At the ML-r2SCAN meta-GGA level, YPtRuSn (P3m1) shows a mean imaginary dielectric constant ε₂ due to interband transitions at wavelengths of 800 to 2500 nm of 31.4. At the ML-r2SCAN meta-GGA level, N3Rh4Ga (#220) shows a mean imaginary dielectric constant ε₂ due to interband transitions at wavelengths of 800 to 2500 nm of 37.8. At the ML-r2SCAN meta-GGA level, TiAg5Hg (#51) shows a mean imaginary dielectric constant ε₂ due to interband transitions at wavelengths of 800 to 2500 nm of 43.8. According to ML-r²SCAN+rVV10, La7ScPt2Se2S4 (#99) has a mean imaginary dielectric constant ε₂ due to interband transitions at wavelengths of 800 to 2500 nm of 22.8. At the ML-r2SCAN meta-GGA level, Li8Ce7PuMn2Sn14 (#62) shows a mean imaginary dielectric constant ε₂ due to interband transitions at wavelengths of 800 to 2500 nm of 25.5. According to ML-r2SCAN meta-GGA, Y2Mn3Ni (#194) has a mean imaginary dielectric constant ε₂ due to interband transitions at wavelengths of 800 to 2500 nm of 39.1. According to ML-r2SCAN meta-GGA, Ca2BiPdPt (#15) has a mean imaginary dielectric constant ε₂ due to interband transitions at wavelengths of 800 to 2500 nm of 19.7. At the ML-r2SCAN meta-GGA level, Ca2Mg4Ge3Si (#115) shows a mean imaginary dielectric constant ε₂ due to interband transitions at wavelengths of 800 to 2500 nm of 6.9. According to ML-r2SCAN meta-GGA, Ba2SiPt3Sn4 (#115) has a mean imaginary dielectric constant ε₂ due to interband transitions at wavelengths of 800 to 2500 nm of 34.6. According to ML-r2SCAN meta-GGA, Sc5Ni (#12) has a mean imaginary dielectric constant ε₂ due to interband transitions at wavelengths of 800 to 2500 nm of 32.7. At the ML-r2SCAN meta-GGA level, Ba2Rh4GaBi3 (#115) shows a mean imaginary dielectric constant ε₂ due to interband transitions at wavelengths of 800 to 2500 nm of 32.1. At the ML-r2SCAN meta-GGA level, LaNiPt (Imma) shows a mean imaginary dielectric constant ε₂ due to interband transitions at wavelengths of 800 to 2500 nm of 46.7. At the ML-r2SCAN meta-GGA level, Ca2NiIrSn4 (#38) shows a mean imaginary dielectric constant ε₂ due to interband transitions at wavelengths of 800 to 2500 nm of 25.0. At the ML-r2SCAN meta-GGA level, AlRh2PtB (#160) shows a mean imaginary dielectric constant ε₂ due to interband transitions at wavelengths of 800 to 2500 nm of 30.7. At the ML-r2SCAN meta-GGA level, Mg2NiRhSb2 (#72) shows a mean imaginary dielectric constant ε₂ due to interband transitions at wavelengths of 800 to 2500 nm of 22.1. At the ML-r2SCAN meta-GGA level, Zr2Sc8FeNiIr (#71) shows a mean imaginary dielectric constant ε₂ due to interband transitions at wavelengths of 800 to 2500 nm of 36.1. At the ML-r2SCAN meta-GGA level, BaMgPtGe2 (I-4m2) shows a mean imaginary dielectric constant ε₂ due to interband transitions at wavelengths of 800 to 2500 nm of 19.3. At the ML-r2SCAN meta-GGA level, Sc8W (#130) shows a mean imaginary dielectric constant ε₂ due to interband transitions at wavelengths of 800 to 2500 nm of 37.3. At the ML-r2SCAN meta-GGA level, YNiRhSn (#216) shows a mean imaginary dielectric constant ε₂ due to interband transitions at wavelengths of 800 to 2500 nm of 28.7. According to ML-r2SCAN meta-GGA, Ti6MoIn5 (P4/mmm) has a mean imaginary dielectric constant ε₂ due to interband transitions at wavelengths of 800 to 2500 nm of 34.8. At the ML-r2SCAN meta-GGA level, Ti2Te4W5S2 (#6) shows a mean imaginary dielectric constant ε₂ due to interband transitions at wavelengths of 800 to 2500 nm of 11.1. According to ML-r2SCAN meta-GGA, Hf2Zr2MoWC6 (#107) has a mean imaginary dielectric constant ε₂ due to interband transitions at wavelengths of 800 to 2500 nm of 32.3. According to ML-r2SCAN meta-GGA, SrAgZn17 (#160) has a mean imaginary dielectric constant ε₂ due to interband transitions at wavelengths of 800 to 2500 nm of 72.2. At the ML-r2SCAN meta-GGA level, Sc2Pd2Au (#127) shows a mean imaginary dielectric constant ε₂ due to interband transitions at wavelengths of 800 to 2500 nm of 37.6. According to ML-r2SCAN meta-GGA, RuAlGe (F-43m) has a mean imaginary dielectric constant ε₂ due to interband transitions at wavelengths of 800 to 2500 nm of 16.0. According to ML-r2SCAN meta-GGA, Sc2Pt2Ge3 (#63) has a mean imaginary dielectric constant ε₂ due to interband transitions at wavelengths of 800 to 2500 nm of 23.2. According to ML-r2SCAN meta-GGA, Nb10Pd6Pt5Rh9 (P3) has a mean imaginary dielectric constant ε₂ due to interband transitions at wavelengths of 800 to 2500 nm of 55.3. At the ML-r2SCAN meta-GGA level, SrPtGe2 (#166) shows a mean imaginary dielectric constant ε₂ due to interband transitions at wavelengths of 800 to 2500 nm of 17.4. At the ML-r2SCAN meta-GGA level, O3Au2Zn9 (#71) shows a mean imaginary dielectric constant ε₂ due to interband transitions at wavelengths of 800 to 2500 nm of 27.0. At the ML-r2SCAN meta-GGA level, Mn4Sn3 (Pnma) shows a mean imaginary dielectric constant ε₂ due to interband transitions at wavelengths of 800 to 2500 nm of 42.9. At the ML-r2SCAN meta-GGA level, La3ZrNbZn9Cu7Ge (P4mm) shows a mean imaginary dielectric constant ε₂ due to interband transitions at wavelengths of 800 to 2500 nm of 50.2. According to ML-r2SCAN meta-GGA, CaLaInZn (F-43m) has a mean imaginary dielectric constant ε₂ due to interband transitions at wavelengths of 800 to 2500 nm of 31.5.